Mn3TiN3 (No. 221); ML-r²SCAN; formation enthalpy: -0.89 eV atom⁻¹
PtIn2 on InGaP2(110); ML-r²SCAN; interface energy per unit area: 0.88 J m⁻²